According to ML-r2SCAN meta-GGA, TeZnAlSiOx glass (Te:Zn:Al:Si = 45:27:23:5) (remark: a learned potential made the glass) has a static dielectric constant of 13. According to ML-r2SCAN meta-GGA, amorphous Ge15Al27S58 (remark: a learned potential made the glass) has a static dielectric constant of 10. According to ML-r2SCAN meta-GGA, Si-Zr-O-N glass (cation ratio Si:Zr = 94:6, N/(N+O) = 0.45) (remark: a learned potential made the glass) has a static dielectric constant of 6.6. According to ML-r2SCAN meta-GGA, Zr-Al-O-N glass (cation ratio Zr:Al = 63:37, N/(N+O) = 0.22) (remark: a learned potential made the glass) has a static dielectric constant of 20.